| compound | space group | case | theory | remark | result |
|---|---|---|---|---|---|
| ZnLaAl3 | Imma | - | ML-DFT (r2SCAN) | - | estimated electronic band gap 0.00 eV |
| GaN(10$\bar{1}$0)/ZrC interface | - | - | ML-r²SCAN with HSE06 band edges | this method failed a lab check | barrier height Φ$_{Bn}$ 0.79 eV |
| Pt(111)–GeSe monolayer interface | - | - | ML-r²SCAN+rVV10 | - | ideal work of separation (unrelaxed) 2.17 J/m^2 |
| SrTi3Fe2Cu5Pt | P-6m2 | - | ML-DFT-PBEsol | - | estimated electronic band gap 0.00 eV |
| Sn$_2$Ga$_3$Ti$_{12}$Zr$_8$C$_{10}$ | Cmmm, orthorhombic | - | ML-r²SCAN, quasi-harmonic to first order | - | average linear CTE at 300 K (r2SCAN) 6.7 ppm/K |
| Hf3F4 | P63/m | (12-31) surface | ML-DFT (r2SCAN) | - | workfunction 3.44 eV |
| Sc5Si3 | P63/mcm | - | ML-DFT (r2SCAN) | - | free-carrier plasma frequency 1.79 eV |
| Ba4AlTaO8 | P21/c | temperature: 300 | ML-DFT (r2SCAN) | - | average lattice thermal conductivity κ$_L$ at 300 K without isotope scattering (Boltzmann transport equation, r2SCAN) 1.42 W/(m K) |